According to ML-r2SCAN, BaGa<sub>2</sub>O<sub>4</sub> (barium gallate) [P2<sub>1</sub>/c, monoclinic] has an optical dielectric constant of 3.24.
At the ML-HSE06 level, InSiTe3 [P-31m] shows an optical dielectric constant of 10.2.